Estimated by a model fitted to DFT

cementite-type Cr3C(001)/rhombohedral Pt2Te3(0001) junction / ML-estimated r2SCAN+rVV10 / ideal work of separation (W_sep): 2.3 J m-2
hexagonal MoP(10-11)/cubic YbHg(110) junction / ML-estimated r2SCAN+rVV10 / ideal work of separation (W_sep): 2.7 J m-2